ML-r²SCAN predicts that Pr2Ta2O7F2 (Pna2_1, no. 33) has an average LO phonon energy of 71 meV. ML-r²SCAN predicts that La3NiAu3 (Imm2, no. 44) has a spontaneous magnetization of 0.03 T. ML-r²SCAN gives HgInScSe3 (C2/m) a ν of 0.29. ML-r²SCAN predicts that ZrRhIn5 (P4/mmm, no. 123) has an elastic tensor component C12 of 50 GPa.